Q: What does ML-r2SCAN give for the (10-11) surface of CoSn2 (cobalt distannide) (P6222)?
A: The E_vac − EF is 4.32 eV.

Q: What does ML-r2SCAN with HSE06's shift give for silicon aluminum titanium boron oxide glass (Al/(Si+Al+Ti+B) = 0.17, Ti/(Si+Al+Ti+B) = 0.1, B/(Si+Al+Ti+B) = 0.09) (remark: a learned potential made the glass; this method failed a lab check)?
A: The predicted Tauc bandgap Eg is 4.71 eV.

Task: estimate the ML-r2SCAN+rVV10 result for Cd(0001) on TaSi2(11−21) (C40 structure) (remark: this method failed a lab check).
Answer: ideal work of separation (W_sep) 1.61 J m-2

Task: estimate the ML-r2SCAN with HSE06's shift result for Te-Sb-Ge glass (46 at.% Sb and 5 at.% Ge, balance Te) (remark: a learned potential made the glass; this method failed a lab check).
Answer: predicted Tauc bandgap Eg 0.50 eV